Machine-learning estimates, not calculations

[ML-predicted r2SCAN+rVV10] orthorhombic BaAg2(011) deposited on orthorhombic Ba2ZnAs2(010) (remark: this method failed a lab check: work of separation): work of separation = 0.68 J/m2